Predictions of a model fitted to DFT for materials that may not exist:

amorphous SiO2/HfO2 with an oxide layer of 50% Mg and 50% Zr, at 3.6×10¹⁴ cations/cm² | ML-r2SCAN (remark: a learned potential made the glass; this method failed a lab check; the HfO2 is largely crystalline) | shift in threshold voltage: -0.186 V
amorphous SiO2/HfO2 with a mixed-oxide dipole layer (50% Nb, 50% P) | ML-r2SCAN (remark: a learned potential made the glass; this method failed a lab check; the HfO2 is largely crystalline) | shift in threshold voltage: -0.383 V
amorphous SiO2/HfO2 with a mixed-oxide dipole layer (75% La, 25% Rb) | ML-r2SCAN (remark: a learned potential made the glass; this method failed a lab check; the HfO2 is largely crystalline) | shift in threshold voltage: -1.021 V
amorphous SiO2/HfO2 with a mixed-oxide dipole layer (75% Y, 25% Be) | ML-r2SCAN (remark: a learned potential made the glass; this method failed a lab check; the HfO2 is largely crystalline) | shift in threshold voltage: -0.304 V
a-SiO2/(Be,Li)Ox/a-HfO2 (interlayer with Be:Li = 50:50 and 3.6×10¹⁴ cations cm⁻²) | ML-r2SCAN (remark: a learned potential made the glass; this method failed a lab check; the HfO2 is largely crystalline) | shift in threshold voltage: -0.450 V
amorphous SiO2/HfO2 with a mixed-oxide dipole layer (50% Li, 50% Gd) | ML-r2SCAN (remark: a learned potential made the glass; this method failed a lab check; the HfO2 is largely crystalline) | shift in threshold voltage: -0.698 V
a-SiO2/(In,Gd)Ox/a-HfO2 (interlayer with In:Gd = 50:50 and 3.6×10¹⁴ cations cm⁻²) | ML-r2SCAN (remark: a learned potential made the glass; this method failed a lab check; the HfO2 is largely crystalline) | shift in threshold voltage: -0.289 V
amorphous SiO2/HfO2 with a mixed-oxide dipole layer (50% Al, 50% Ga) | ML-r2SCAN (remark: a learned potential made the glass; this method failed a lab check; the HfO2 is largely crystalline) | shift in threshold voltage: 0.166 V
amorphous SiO2/HfO2 with a mixed-oxide dipole layer (75% Lu, 25% Ag) | ML-r2SCAN (remark: a learned potential made the glass; this method failed a lab check; the HfO2 is largely crystalline) | shift in threshold voltage: -0.592 V
amorphous SiO2/HfO2 with a mixed-oxide dipole layer (75% Tb, 25% Sn) | ML-r2SCAN (remark: a learned potential made the glass; this method failed a lab check; the HfO2 is largely crystalline) | shift in threshold voltage: -0.333 V
amorphous SiO2/HfO2 with a mixed-oxide dipole layer (75% P, 25% V) | ML-r2SCAN (remark: a learned potential made the glass; this method failed a lab check; the HfO2 is largely crystalline) | shift in threshold voltage: -0.457 V
amorphous SiO2/HfO2 with a mixed-oxide dipole layer (75% Ti, 25% Bi) | ML-r2SCAN (remark: a learned potential made the glass; this method failed a lab check; the HfO2 is largely crystalline) | shift in threshold voltage: -0.265 V
amorphous SiO2/HfO2 with a mixed-oxide dipole layer (50% Ta, 50% Y) | ML-r2SCAN (remark: a learned potential made the glass; this method failed a lab check; the HfO2 is largely crystalline) | shift in threshold voltage: -0.194 V
amorphous SiO2/HfO2 with a mixed-oxide dipole layer (75% Mo, 25% Ga) | ML-r2SCAN (remark: a learned potential made the glass; this method failed a lab check; the HfO2 is largely crystalline) | shift in threshold voltage: -0.110 V
amorphous SiO2/HfO2 gate stack with 3.6×10¹⁴ cations/cm² in its PaO_x dipole layer | ML-r2SCAN (remark: a learned potential made the glass; this method failed a lab check; the HfO2 is largely crystalline) | shift in threshold voltage: -0.213 V
amorphous SiO2/HfO2 with a mixed-oxide dipole layer (75% Pb, 25% U) | ML-r2SCAN (remark: a learned potential made the glass; this method failed a lab check; the HfO2 is largely crystalline) | shift in threshold voltage: -0.632 V
amorphous SiO2/HfO2 with a mixed-oxide dipole layer (75% Zr, 25% Ac) | ML-r2SCAN (remark: a learned potential made the glass; this method failed a lab check; the HfO2 is largely crystalline) | shift in threshold voltage: -0.268 V
amorphous SiO2/HfO2 with a mixed-oxide dipole layer (50% Ce, 50% Sc) | ML-r2SCAN (remark: a learned potential made the glass; this method failed a lab check; the HfO2 is largely crystalline) | shift in threshold voltage: -0.382 V
amorphous SiO2/HfO2 with a mixed-oxide dipole layer (75% Gd, 25% Tl) | ML-r2SCAN (remark: a learned potential made the glass; this method failed a lab check; the HfO2 is largely crystalline) | shift in threshold voltage: -0.635 V
amorphous SiO2/HfO2 with a mixed-oxide dipole layer (75% Pm, 25% Lu) | ML-r2SCAN (remark: a learned potential made the glass; this method failed a lab check; the HfO2 is largely crystalline) | shift in threshold voltage: -0.476 V
amorphous SiO2/HfO2 gate stack with 3.6×10¹⁴ cations/cm² in its ZrO_x dipole layer | ML-r2SCAN (remark: a learned potential made the glass; this method failed a lab check; the HfO2 is largely crystalline) | shift in threshold voltage: -0.091 V
amorphous SiO2/HfO2 with a mixed-oxide dipole layer (50% Ba, 50% Sr) | ML-r2SCAN (remark: a learned potential made the glass; this method failed a lab check; the HfO2 is largely crystalline) | shift in threshold voltage: -1.289 V
amorphous SiO2/HfO2 with a mixed-oxide dipole layer (75% Y, 25% V) | ML-r2SCAN (remark: a learned potential made the glass; this method failed a lab check; the HfO2 is largely crystalline) | shift in threshold voltage: -0.314 V
amorphous SiO2/HfO2 with a mixed-oxide dipole layer (75% Pm, 25% Mg) | ML-r2SCAN (remark: a learned potential made the glass; this method failed a lab check; the HfO2 is largely crystalline) | shift in threshold voltage: -0.521 V
a-SiO2/(P,Ti)Ox/a-HfO2 (interlayer with P:Ti = 50:50 and 3.6×10¹⁴ cations cm⁻²) | ML-r2SCAN (remark: a learned potential made the glass; this method failed a lab check; the HfO2 is largely crystalline) | shift in threshold voltage: -0.310 V
amorphous SiO2/HfO2 with an oxide layer of 75% Ti and 25% Cs | ML-r2SCAN (remark: a learned potential made the glass; this method failed a lab check; the HfO2 is largely crystalline) | shift in threshold voltage: -0.651 V
a-SiO2/(In,Ce)Ox/a-HfO2 (interlayer with In:Ce = 50:50 and 3.6×10¹⁴ cations cm⁻²) | ML-r2SCAN (remark: a learned potential made the glass; this method failed a lab check; the HfO2 is largely crystalline) | shift in threshold voltage: -0.342 V
amorphous SiO2/HfO2 with an oxide layer of 75% Nb and 25% Yb | ML-r2SCAN (remark: a learned potential made the glass; this method failed a lab check; the HfO2 is largely crystalline) | shift in threshold voltage: -0.125 V
amorphous SiO2/HfO2 with a mixed-oxide dipole layer (50% Ga, 50% Lu) | ML-r2SCAN (remark: a learned potential made the glass; this method failed a lab check; the HfO2 is largely crystalline) | shift in threshold voltage: -0.078 V
amorphous SiO2/HfO2 with a mixed-oxide dipole layer (75% Li, 25% Eu) | ML-r2SCAN (remark: a learned potential made the glass; this method failed a lab check; the HfO2 is largely crystalline) | shift in threshold voltage: -0.770 V
amorphous SiO2/HfO2 with a mixed-oxide dipole layer (75% Bi, 25% Lu) | ML-r2SCAN (remark: a learned potential made the glass; this method failed a lab check; the HfO2 is largely crystalline) | shift in threshold voltage: -0.619 V
amorphous SiO2/HfO2 stack with a layer of rubidium oxide | ML-r2SCAN (remark: a learned potential made the glass; this method failed a lab check; the HfO2 is largely crystalline) | shift in threshold voltage: -2.192 V